Estimates, from a fitted model

ML-estimated lattice constant a [ångströms]:
SrYFe2O5 (P4/mmm) 3.91
Cu0.792Cs0.088Ag0.1InTe2 (I-42d) 6.9
ZrFe2Sn (Fm-3m) 6.3
CrN8 (I4/mmm) 8.9
CaCr4Cu3Se12 (Im-3) 9.7
Ti2In0.3Co0.7N (P63/mmc) 4.11
Al6Sb2Rh21 (Fm-3m) 6.21
Sm8P2S15 (I41cd) 10.6